Machine-learning estimates, not calculations

Within ML-estimated HSE06, the W_In-Y_Zn pair in crystalline InGaZnO4, with Ga and Zn ordered in rows (remark: shallow levels aren't counted) is found to have a +4/+3 level, VBM-referenced of 1.81 eV. Within estimated HSE06, the 1NN complex of the B_Si substitutional defect with Ge at a site normally held by C in 4H-SiC (remark: shallow levels aren't counted) is found to have a (0/-1) level measured from the valence band maximum of 1.21 eV. A vacancy on the O sublattice and a single Co interstitial side by side in α-Al2O3 was studied in ML-predicted HSE06, where its binding energy (positive if they attract) (v_O(+1) + Co_i(+1) → v_O–Co_i(+2)) equals 1 eV. Within estimated HSE06, Sn on W's site next to interstitial K in bulk 2H-WS2 (remark: shallow levels aren't counted) is found to have a ε(0/-1) above the valence band maximum of 0.11 eV. Within ML-estimated HSE06, a Ga vacancy beside Y in place of one Ga atom in wurtzite GaN [P63mc] (remark: shallow levels aren't counted) is found to have a E(-2/-3) − E_VBM of 2.21 eV. Within estimated HSE06, B on Hf's site next to Se on O's site in HfZrO4 [Pc] (an ordered alloy) is found to have a neutral binding energy of 2.65 eV. The Y_Hf-O_i complex in ferroelectric orthorhombic HfO2 was studied in surrogate HSE06 (remark: shallow levels aren't counted), where its transition level above valence band (+2/+1) equals 0.52 eV. Al on Si's site next to Zr on Hf's site in HfSiO4 [I41/amd] was studied in ML-predicted HSE06, where its neutral-state association energy equals 0.08 eV. The Y_Zn substitutional defect next to the As_O substitutional defect in wurtzite ZnO was studied in estimated HSE06, where its binding energy (attraction positive) for As_O(-1) + Y_Zn(+1) → As_O–Y_Zn(0) equals 0.55 eV. A Sc atom occupying a Ge site paired with a Cr_i interstitial in zinc-blende SiGe [F-43m] (an ordered alloy) was studied in surrogate HSE06 (remark: shallow levels aren't counted), where its transition level above valence band (+1/0) equals 0.49 eV. A complex of Hf occupying one Sc site and Nb substituting for Sc at nearest-neighbour separation in bixbyite Sc2O3 was studied in ML-estimated HSE06 (remark: shallow levels aren't counted), where its energy of the +2/+1 transition above the valence band top equals 3.95 eV. Within ML-estimated HSE06, a pair made of vanadium in an interstitial position and Li in an interstitial position in quartz (SiO$_{2}$) [P3$_{2}$21, No. 154] is found to have an E$_{b}$ for $\mathrm{Li_{i}}^{+}$ + $\mathrm{vanadium_{i}}^{2+}$ → ($\mathrm{Li_{i}}$-$\mathrm{vanadium_{i}}$)$^{3+}$ (isolated defects minus complex) of -1.51 eV. Within estimated HSE06, P on Si's site next to interstitial vanadium (V, which isn't a vacancy) in diamond cubic Si [Fd-3m] is found to have a complex binding energy (positive means attraction) for E$_F$ = E$_v$ + E$_g$/2 of -0.22 eV. Within estimated HSE06, Se on O's site next to Ta on Zr's site in monoclinic ZrO2 (remark: shallow levels aren't counted) is found to have a 0/-1 thermodynamic level (from VBM) of 4.94 eV. Within ML-estimated HSE06, the Nb_W-Ni_i pair in bulk 2H-WSe2 (remark: shallow levels aren't counted) is found to have a thermodynamic 0/-1 level above the valence band of 1.23 eV. Substitutional Sc on the Ga site adjacent to the Y_Ga substitutional defect in β-Ga2O3 was studied in ML-predicted HSE06, where its complex binding energy with E_F at mid-gap equals 0.05 eV.